crystal	space group	system	functional	remark	result
YB12–β-Ga2O3(001) interface	-	-	ML-r2SCAN with HSE06 band edges	this method failed a lab check	electron Schottky barrier 0.12 eV
Pd2IrB	Pnma, no. 62	-	ML-DFT (r2SCAN)	-	shear elastic modulus 56 GPa
bilayer FeCl3	-	-	ML-r2SCAN+rVV10	this method failed a lab check	work of separation W_sep 0.192 J/m²
Cs2B14S3 (001) surface	P1, no. 1	-	ML-DFT (r2SCAN)	-	surface energy γ 0.61 J/m²
Lu7ScNb8O32	C2	-	ML-r2SCANh	-	estimated electronic band gap 5.00 eV
Y2Cu5Bi	R-3m	(01-12) surface	ML-DFT (r2SCAN)	-	work function 3.55 eV
amorphous Ti0.7Be0.3O1.7 on MoS2 monolayer	-	-	ML-r2SCAN with hybrid band edges	a learned potential made the glass; this method failed a lab check	CBO (barrier for electrons) 0.75 eV
amorphous Ba0.97La0.03Ox	-	-	ML-r2SCAN+rVV10	a learned potential made the glass	tensile modulus 36.0 GPa
BiCuPdSe3	P212121	interstitial H, in the growth that favours it most	ML-r2SCAN with HSE06 band edges	further charges may be stable	formation energy (E_F = E_g/2) 1.21 eV
NiTl2GeO5 (001) surface	P21, no. 4	from the bulk band edges	ML-r2SCAN+U	-	VBM depth below vacuum 5.47 eV
VCrMg14O16	P4/mmm, no. 123	vacancy-mediated Cr self-diffusion, ion charge: 2, path: the easiest	ML-HSE06 on a learned potential's paths	-	activation energy for migration 2.05 eV
GaAs0.6875Sb0.3125/In0.5Al0.5As0.25P0.75 interface, coherently strained to (001)-oriented GaAs	-	-	ML-HSE06+SOC	this method failed a lab check	valence band offset E_v(GaAs0.6875Sb0.3125) − E_v(In0.5Al0.5As0.25P0.75) 1.04 eV
Ag4URb3K2Te7	P-1, no. 2	temperature: 300	ML-r2SCAN+rVV10	-	directionally averaged lattice thermal conductivity κ_l at 300 K for a monoisotopic composition (Peierls–Boltzmann equation, r2SCAN) 0.40 W/mK
MgCr2P2O8	C2/c, no. 15	-	ML-r2SCAN+U	-	effective mass of holes 16.5 m_e
Al0.875Ga0.125As0.9375P0.0625/In0.0625Al0.4375Ga0.5As interface, coherently strained to (001)-oriented GaAs	-	-	ML-HSE06+SOC	this method failed a lab check	conduction band offset E_c(In0.0625Al0.4375Ga0.5As) − E_c(Al0.875Ga0.125As0.9375P0.0625) 0.19 eV
Sn2NiO5	Pm, no. 6	single Sn ↔ Ni site swap, charge: 0	ML-r2SCAN+U	-	formation energy of a close antisite pair 0.60 eV
HfBr2·2H2O	C2/m, no. 12	-	ML-r2SCAN+U+rVV10	without LO-TO splitting	highest optical phonon frequency at Γ 3775 cm^-1
Y5PdBi4	I4/m	(310) surface	ML-RPBE	-	DFT (RPBE) adsorption energy for H* -0.35 eV
Ni(V) alloy at 900 K	-	-	ML-DFT (r2SCAN)	-	intergranular segregation free energy -0.18 eV
amorphous Ti0.73Al0.19Hf0.08O1.9	-	-	ML-r2SCAN+rVV10	a learned potential made the glass	energy of formation -3.33 eV per atom
ordered Mg0.5Zn3.5Ti2AlAu	Cm, no. 8	-	ML-DFT (r2SCAN)	-	bulk modulus K 116 GPa
SmSI(0001) [R-3m]/Y2MoO6(010) [C2/c] stack, lattice match 2	-	-	ML-r2SCAN+rVV10 with HSE06 band edges	4f levels left out	valence band offset E_v(SmSI) − E_v(Y2MoO6) 1.02 eV
Cr4Si3	I222, no. 23	-	ML-DFT (PBEsol)	-	bulk modulus K 237 GPa
crystalline PtRe deposited on amorphous ZrO2	-	-	ML-DFT (r2SCAN)	a learned potential made the glass; this method failed a lab check	effective metal work function 4.67 eV
Ag3LiTeSeO6	P1, no. 1	T/K = 300	ML-DFT (r2SCAN)	-	lattice contribution to thermal conductivity in the isotopically pure limit 0.70 W/mK
Sn5Ga2Y4 (111) surface	P2/m, no. 10	-	ML-DFT (r2SCAN)	-	surface energy γ 0.86 J/m²
RuPdS4	P21/c	-	ML-r2SCAN+U	without LO-TO splitting	highest optical phonon frequency at Γ 451 cm^-1
ZnSnSb2(110) [I-42d]/Mg2PN3(100) [Cmc21]	-	-	ML-r2SCAN+rVV10	this method failed a lab check	W_sep 0.56 J/m²
AgAlLu	P-6m2, no. 187	single Al ↔ Ag site swap, charge: 0	ML-DFT (r2SCAN)	-	formation energy of a close antisite pair 0.31 eV
PrP3O9	C2221, no. 20	-	ML-r2SCAN+U	4f levels left out	estimated electronic band gap 6.23 eV
ZnMgBaO3 (100) surface	Cmcm, no. 63	-	an ML model of the study of adsorption in HSE06+D4 (starting from r2SCAN's structures)	-	OH adsorption energy (HSE06+D4) 0.94 eV
Al(Pt) alloy at 700 K	-	-	ML-DFT (r2SCAN)	-	intergranular segregation free energy -0.56 eV